Output of a DFT surrogate for real and hypothetical materials.

ML-HSE06 + SOC run on AlAs₀.₃₇₅P₀.₃₇₅Sb₀.₂₅/In₀.₁₈₇₅Ga₀.₈₁₂₅As₀.₇₅Sb₀.₂₅ heterojunction grown on InP(001) (remark: this method failed a lab check) finished: hole barrier from the first layer into the second = -0.47 eV
ML-r²SCAN run on PtSi on CdSe(000-1) finished: interface energy = 0.85 J/m²
ML-r²SCAN run on Cs₃EuF₇ in Cm finished: mean electron effective mass = 20.8 m_e
ML-r²SCAN run on Sc3Mn2O7 in Cmc21, (100) surface, from the bulk band edges finished: ionization energy = 3.83 eV
ML-r²SCAN run on melt-quenched amorphous Ta₂₆As₄₉Te₂₅ (remark: a learned potential made the glass) finished: static dielectric constant = 20.3
ML-GW (G0W0 from r²SCAN) run on Hf₂V₂O₈(SO₄) in Cc finished: estimated band gap = 5.50 eV
ML-r²SCAN run on Nd2Ge2O7 in Fd-3m, at 300 K finished: isotopically pure lattice thermal conductivity = 5.6 W/(m K)
ML-r²SCAN run on LaAlCTe in Pna2₁ finished: electronic permittivity = 10.0
ML-r²SCAN+rVV10, without spin-orbit coupling, over all directions run on CuBa₂InSe₄ in I-42m finished: mean electron effective mass = 0.29 m_e
ML-r²SCAN run on LaGa3O6 in Pbcn (remark: without LO-TO splitting) finished: highest zone-center phonon frequency = 778 cm-1
ML-r²SCAN0 run on Ra₃Sc₄O₉ in R3 finished: electronic permittivity = 3.83
ML-PBEsol + SOC run on ZnTe4Ga2 in I4/mmm finished: phonon-limited resistivity at 300 K = 57 μΩ cm